# Neural-network predictions for real and hypothetical materials (not simulated directly)

amorphous Ba0.8Hf0.2O1.2 on top of InGaAs2 was studied in ML-r2SCAN with hybrid band edges (remark: a learned potential made the glass; this method failed a lab check), where its electron barrier equals 2.12 eV. Within ML-r2SCAN with hybrid band edges, amorphous Al0.9Hf0.1O1.05C0.26 on top of 4H-SiC (remark: a learned potential made the glass; this method failed a lab check) is found to have an electron barrier of 0.77 eV. Within ML-r2SCAN with hybrid band edges, amorphous Mg0.6Y0.4O1.2 on 4H-SiC (remark: a learned potential made the glass; this method failed a lab check) is found to have an electron barrier of -0.03 eV. amorphous Hf0.9Ti0.1O2 on GaN was studied in ML-r2SCAN with hybrid band edges (remark: a learned potential made the glass; this method failed a lab check), where its electron barrier equals 1.55 eV. amorphous Be0.8Ga0.2O0.8N0.2 on top of 3C-SiC was studied in ML-r2SCAN with hybrid band edges (remark: a learned potential made the glass; this method failed a lab check), where its electron barrier equals 2.51 eV. amorphous Dy0.8Zn0.2O1.4 on top of Ge was studied in ML-r2SCAN with hybrid band edges (remark: a learned potential made the glass; this method failed a lab check; 4f levels left out), where its electron barrier equals 2.13 eV. Within ML-r2SCAN with hybrid band edges, amorphous Hf0.9Al0.1O1.95 on top of GaN (remark: a learned potential made the glass; this method failed a lab check) is found to have an electron barrier of 1.96 eV. amorphous Al0.7Ta0.3O1.8 on top of InP was studied in ML-r2SCAN with hybrid band edges (remark: a learned potential made the glass; this method failed a lab check), where its electron barrier equals 2.63 eV.